Approximate values from a learned model for materials that may not exist

| crystal | space group | system | functional | remark | transition level above valence band (+1/0) [eV] |
|---|---|---|---|---|---|
| NdAlO3 | Pnma | O vacancy | ML-DD-RSH-CAM | further charges may be stable; 4f levels left out | 4.76 |
| BaSi$_4$O$_9$ | P321 | oxygen-site nitrogen | ML-HSE06 | further charges may be stable | 1.07 |
| zinc thiogallate | P-3m1 | sulfur vacancy | ML-DD-RSH-CAM | further charges may be stable | 1.09 |
| AlNbF8 | P-1 | F on Nb's site | ML-r²SCAN with HSE06 band edges | further charges may be stable | 1.87 |
| lead hydroxybromide | C2/m | oxygen-site fluorine | ML-r²SCAN+rVV10 with HSE06 band edges | further charges may be stable | 2.81 |
| ordered Ba$_{0.25}$Sr$_{0.75}$O | Cmmm | oxygen-site nitrogen | ML-HSE06 | further charges may be stable | 0.94 |
| La6MoO12 | R-3 | Zr on La's site | ML-r²SCAN with HSE06 band edges | further charges may be stable | 2.70 |
| lanthanum molybdenum oxide La$_2$MoO$_6$ | P2$_1$2$_1$2$_1$ | lanthanum-site zirconium | ML-r²SCAN with HSE06 band edges | further charges may be stable | 3.18 |
| palmierite-type barium orthovanadate | - | vanadium-site tantalum | ML-HSE06 | further charges may be stable | 0.51 |
| samarium molybdenum nitride SmMoN$_3$ | P2$_1$/m | samarium-site zirconium | ML-HSE06 | further charges may be stable; 4f levels left out | 2.08 |
| MgTe$_2$O$_5$ | Pbcn | magnesium-site aluminum | ML-r²SCAN with HSE06 band edges | further charges may be stable | 2.52 |
| brownmillerite Sr$_2$ScGaO$_5$ | - | strontium-site europium | ML-r²SCAN with HSE06 band edges | further charges may be stable | 2.58 |
| BaBe2N2 | I4/mcm | C on N's site | ML-HSE06 | further charges may be stable | 0.61 |
| SrMgNb2O7 | P41212 | Cu on Mg's site | ML-DD-RSH-CAM | further charges may be stable | 2.30 |
| CaAlO(BO$_3$) | Ccc2 | calcium-site cerium | ML-HSE06 | further charges may be stable | 6.08 |
| cobalt silicide CoSi$_{64}$ | R-3m | silicon vacancy | ML-DD-RSH-CAM | further charges may be stable | 0.15 |
| barium thiosilicate | P2$_1$/m | sulfur interstitial | ML-HSE06 | further charges may be stable | 0.55 |
| CaSe | Fm-3m | Na on Ca's site | ML-HSE06 | further charges may be stable | 0.01 |
| Ba$_2$BiAlTe$_3$Se$_2$ | Pnma | tellurium-site fluorine | ML-r²SCAN with HSE06 band edges | further charges may be stable | 1.48 |
| Bi2MgO5 | P21/c | Bi vacancy | ML-HSE06 | further charges may be stable | 1.13 |
| HgGaS2 | I-42d | interstitial Ga | ML-HSE06 | further charges may be stable | 1.36 |
| sodium niobium sulfide Na$_3$NbS$_4$ | P-42$_1$c | sulfur-on-sodium antisite defect | ML-r²SCAN+rVV10 with HSE06 band edges | further charges may be stable | 1.11 |
| silver zinc indium sulfide AgZn$_2$InS$_4$ | I-42m | silver-site strontium | ML-HSE06 | further charges may be stable | 2.18 |
| rubidium dysprosium sulfide RbDyS$_2$ | R-3m | dysprosium-site hafnium | ML-r²SCAN+rVV10 with HSE06 band edges | further charges may be stable; 4f levels left out | 2.80 |